Source of all values: a machine-learned model estimating the named method's output, not calculations or measurements. Some random noise has been added.

Applied to Co2Si-type Ni2Si(210) coated with In(101), with H at 2.4 atoms per nm² at the boundary (remark: this method has passed no lab check, and failed one on pairs that react), ML-r2SCAN+rVV10 gives the work of adhesion (energy per area to part the interface into relaxed surfaces, leaving the impurity where the energy is lower) as about 1.7 J/m2.
For the Sc_i defect at the interface between La and SiGe(110) (remark: an idealized interface), the ML-r2SCAN dopant segregation energy (positive if the dopant prefers the semiconductor interior to every interface site) is -2.57 eV.
What does ML-r2SCAN give for the best-site segregation energy (interface minus semiconductor interior) of Si on a host lattice site at the Ge(001) face beneath a layer of PdGe (MnP type) (remark: an idealized interface)? about -0.3 eV.
For Cu on the Si sublattice in the first coordination shell of Ru substituting for Ge in SiGe, ordered as zinc blende (the real alloy is random), the ML-HSE06 binding energy (drop in energy from two distant neutral defects to one neutral pair) is about 0.8 eV.
At the ML-r2SCAN level, the bulk-to-interface segregation energy for a single Sn atom replacing Si at the boundary between SiGe(001) and a film of amorphous SiO1.22N0.52 (remark: an idealized interface; a learned potential made the glass) is -0.52 eV.
Applied to S occupying one Si site at the Si(001) face beneath a layer of Lu5Si3 (remark: an idealized interface), ML-r2SCAN gives the dopant segregation energy as about -3.5 eV.
ML-HSE06 puts the interstitial trapping energy for interstitial Zr held at a vacancy decorated with three Se on adjacent substitutional sites in Si (Fd-3m) (remark: all defects neutral) at about 1.9 eV.
What does ML-HSE06 give for the attachment energy (one extra neutral interstitial joining a neutral cluster, positive if bound) of an extra F atom between lattice sites added to the dopant-decorated vacancy CV in silicon? about 3.2 eV.
The ML-HSE06 number for the pair stabilization energy (energy saved by combining two neutral defects into a neutral complex) of one As atom in place of a host S atom immediately neighbouring Mn occupying one Mo site in MoS2 (P63/mmc) is 0.6 eV.
Property: relaxed interfacial work of separation; system: NiAl(110) on Sc2O3(110) (bixbyite structure) with N at an areal density of 13.2 nm^-2 where the two meet (remark: this method failed a lab check: a work of adhesion's change between two substrates); ML-r2SCAN+rVV10 value: about 0.9 J/m².
With the ML-r2SCAN functional, the interfacial segregation energy for Sb at a site normally held by Si at the junction of TiAl2 (relaxed from COD 1528043) and Si(111) (remark: an idealized interface) works out to about -0.9 eV.
In ML-HSE06, the total cluster binding energy associated with a single GaAl3V defect in Ge (Fd-3m) (remark: all defects neutral) is about 2.2 eV.
According to ML-HSE06, the binding energy for Zr at an interstitial site and Ca at a site normally held by Ti in adjacent positions in the TiO2 (I41/amd) lattice (remark: all defects neutral) equals 5.45 eV.
Checked the ML-r2SCAN work of separation (relaxed separated slabs minus the joined interface, per unit area, with the impurity on its preferred side) for Ta(110) on corundum-type Al2O3(11-20) with 2.8 atoms/nm² of C between them (remark: not checked against measurements) and got about 1.8 J/m².
In this work, the segregation energy per atom (most stable interface position minus a position inside the semiconductor) for the Ru interstitial located at the Si(110)/ScNi2Ga boundary (remark: an idealized interface) at the ML-r2SCAN level is -2.75 eV.
The short answer is that the ML-r2SCAN+rVV10 film-substrate work of separation (including relaxation, with the impurity remaining on the surface where it is more stable) for the NiAl(110)/Ni2Si(210) (Co2Si structure) interface with Cl at a coverage of 0.77 ML (remark: this method has passed no lab check, and failed one on pairs that react) is 1.4 J/m².
The defect binding energy (pair and separate parts all uncharged, positive means bound) for Se at a site normally held by Ge adjacent to Bi occupying one Ge site in Ge, according to ML-HSE06, is 1.4 eV.
